# Estimates from a network trained on simulations (not first-principles results)

* PtNi<sub>2</sub>Ru [P4/mmm]: ML-r2SCAN electronic density of states at the Fermi level N(E<sub>F</sub>) 0.96 per eV per atom
* Ag<sub>3</sub>Al<sub>2</sub>Sn<sub>2</sub> [C2/m]: ML-r2SCAN bulk resistivity times mean free path along the axis where the product is largest 20.6 ×10⁻¹⁶ Ω m²